{"formula": "Hf4Ti9Ge3O32", "sg": "P2/c", "xc": "ML-DFT-r2SCAN", "ΔE_f [eV/atom]": -3.17}
{"formula": "PbPt6O8", "sg": "Pm-3, No. 200", "xc": "ML-DFT-r2SCAN", "ΔE_f [eV/atom]": -0.61}
{"formula": "Sr3GePtN2O8", "sg": "P21, No. 4", "xc": "ML-r2SCAN+rVV10", "ΔE_f [eV/atom]": -1.87}
{"formula": "PdP32Sb31", "sg": "P-43m, No. 215", "xc": "ML-DFT-r2SCAN", "ΔE_f [eV/atom]": 0.05}